These calculated values have been blurred a little, so none is exact.

For the junction between β-(AlₓGa₁₋ₓ)₂O₃ (x = 0.125) and β-(InₓGa₁₋ₓ)₂O₃ (x = 0.125), pseudomorphic on β-Al₀.₂₅Ga₁.₇₅O₃(−201) (remark: this method failed a lab check: barrier for holes), the approximate dielectric-dependent hybrid+SOC VBM of β-Al₀.₂₅Ga₁.₇₅O₃ relative to β-In₀.₂₅Ga₁.₇₅O₃ is -0.16 eV.
The short answer is that the approximate HSE06+SOC VBM of Al₀.₁₂₅Ga₀.₈₇₅As relative to AlAs for Al0.125Ga0.875As/AlAs on GaAs(001) is 0.55 eV.
The approximate HSE06+SOC data give the VBM of In₀.₅Ga₀.₅P relative to Si₀.₁₂₅Ge₀.₈₇₅ for the junction between InₓGa₁₋ₓP (x = 0.5) and Si₁₋ₓGeₓ (x = 0.875), pseudomorphic on GaAs(110) as about -0.86 eV.
The entry for β-Al1.5Ga0.5O3/β-AlIn0.25Ga0.75O3 on β-AlGaO3(−201) (remark: this method failed a lab check: barrier for holes) records the approximate dielectric-dependent hybrid+SOC VBM of β-Al₁.₅Ga₀.₅O₃ relative to β-AlIn₀.₂₅Ga₀.₇₅O₃ as about -0.3 eV.
Approximate dielectric-dependent hybrid+SOC VBM of Ca₀.₅Pb₀.₅ZrO₃ relative to PbZr₀.₂₅Ti₀.₇₅O₃ for the junction between CaₓPb₁₋ₓZrO₃ (x = 0.5) and PbZrₓTi₁₋ₓO₃ (x = 0.25), pseudomorphic on Ca₀.₅Pb₀.₅ZrO₃(001): -0.01 eV.
Property: VBM of Zn₀.₈₇₅Mg₀.₁₂₅S₀.₄₃₇₅Se₀.₃₁₂₅Te₀.₂₅ relative to ZnSe; system: Zn0.875Mg0.125S0.4375Se0.3125Te0.25/ZnSe on GaAs(110); approximate HSE06+SOC value: -0.11 eV.
The short answer is that the approximate dielectric-dependent hybrid+SOC VBM of LaAl₀.₅In₀.₅O₃ relative to Ba₀.₅Pb₀.₅Sn₀.₂₅Ti₀.₇₅O₃ for the junction between LaAlₓIn₁₋ₓO₃ (x = 0.5) and Ba₀.₅Pb₀.₅Sn₀.₂₅Ti₀.₇₅O₃, pseudomorphic on SrTiO₃(001) is about -1.08 eV.
For the junction between ZnₓCd₁₋ₓSe (x = 0.375) and MgSe₁₋ₓTeₓ (x = 0.0625), pseudomorphic on InP(001), we find the approximate HSE06+SOC VBM of Zn₀.₃₇₅Cd₀.₆₂₅Se relative to MgSe₀.₉₃₇₅Te₀.₀₆₂₅ to be about 0.5 eV.
